Rough figures, taken from calculations and perturbed at random

Nb on Hf's site next to a vacancy of Hf in monoclinic HfO2 (P21/c) was studied in approximate DFT-HSE06 (remark: Nb_Hf–v_Hf can rearrange into a lower defect; v_Hf(-4) may not be converged), where its pair binding energy (positive = bound) for Nb(Hf) (q = +1) + V(Hf) (q = -4) → (Nb(Hf)–V(Hf)) (q = -3) equals 1.39 eV. The W–Si complex (W(Hf)–Si(Hf)) in HfZrO4 (Pc) (ordered alloy) was studied in approximate DFT-HSE06, where its Ec − ε(+3/+2) equals 5.27 eV. Within approximate DFT-HSE06, a gallium–arsenic divacancy (V(Ga)–V(As)) in zinc-blende GaAs (remark: v_As can rearrange into a lower defect; v_Ga can rearrange into a lower defect) is found to have a pair binding energy (positive = bound) for Fermi level at the conduction band minimum of 0.64 eV. Within approximate DFT-HSE06, the Si–Si complex (Si(La)–Si(La)) in A-La2O3 is found to have an ε(+2/0) − Ev of 4.62 eV. The vacancy–Mg complex (V(O)–Mg(Zr)) in m-ZrO2 was studied in approximate DFT-HSE06, where its pair binding energy (positive = bound) for Mg(Zr) (q = -2) + V(O) (q = +2) → (Mg(Zr)–V(O)) (q = 0) equals 1.37 eV. Within approximate DFT-HSE06, the Ti–S complex (Ti(Ga)–S(O)) in beta-Ga2O3 (remark: S_O–Ti_Ga(+5) may not be converged; S_O(+4) may not be converged; the host may rearrange around S_O(+4)) is found to have a pair binding energy (positive = bound) for Fermi level at the host's own trapped hole's level of -1.05 eV. Within approximate DFT-HSE06, Si on Y's site next to a vacancy of O in cubic Y2O3 (Ia-3) is found to have an ε(+2/+1) − Ev of 3.76 eV. The Se–P complex (Se(P)–P(In)) in zinc-blende InP (F-43m) was studied in approximate DFT-HSE06, where its pair binding energy (positive = bound) for neutral pair from neutral constituents equals 0.66 eV. Within approximate DFT-HSE06, the H–N complex (H(i)–N(Se)) in 2H-WSe2 is found to have a pair binding energy (positive = bound) for N(Se) (q = -1) + H(i) (q = +1) → (N(Se)–H(i)) (q = 0) of 2.26 eV. Within approximate DFT-HSE06, the F–Te complex (F(i)–Te(Si)) in Si-I is found to have an ε(+1/0) − Ev of 1.35 eV. Within approximate DFT-HSE06, F on O's site next to N on O's site in theta-Al2O3 (C2/m) is found to have an Ec − ε(+1/0) of 4.37 eV. Within approximate DFT-r2SCAN, O(i) diffusion in zinc-blende BAs (F-43m) (neutral) is found to have a 3D migration barrier of 2.91 eV. Within approximate DFT-HSE06, Sn on Ge's site next to a vacancy of Si in zinc-blende SiGe (F-43m) (an ordered alloy) (remark: Sn_Ge(0) can rearrange into a lower defect) is found to have a pair binding energy (positive = bound) for neutral pair from neutral constituents of 0.88 eV. A zirconium–oxygen divacancy (V(Zr)–V(O)) in zircon (ZrSiO4) was studied in approximate DFT-HSE06 (remark: the host may rearrange around v_Zr(0)), where its pair binding energy (positive = bound) for neutral pair from neutral constituents equals 6.26 eV. Within approximate DFT-HSE06, the Ge–Be complex (Ge(Al)–Be(Al)) in 2H-AlN is found to have a pair binding energy (positive = bound) for Be(Al) (q = -1) + Ge(Al) (q = -1) → (Be(Al)–Ge(Al)) (q = -2) of -0.68 eV. Within approximate DFT-HSE06, the vacancy–N complex (V(C)–N(C)) in 3C-SiC (F-43m) is found to have an ε(+2/+1) − Ev of 1.81 eV.